Machine-learning estimates, not calculations

| Crystal | Functional | Remark | Ideal work of separation [J m⁻²] |
|---|---|---|---|
| Pbam Ru₅Si₃(010) grown on P6₃mc AlN(10-10) | ML-estimated r2SCAN+rVV10 | this method failed a lab check: work of separation | 2.37 |
| P6₃/mmc Os(0001) grown on Immm Sr₂PdO₃(001) | ML-estimated r2SCAN+rVV10 | this method failed a lab check: work of separation | 0.91 |
| F-43m CdS(100) grown on I-42d CdSnP₂(100) | ML-estimated r2SCAN+rVV10 | - | 1.76 |
| P6₃/mmc Ru(0001) grown on Pnma LaInO₃(110) | ML-estimated r2SCAN+rVV10 | this method failed a lab check: work of separation | 1.69 |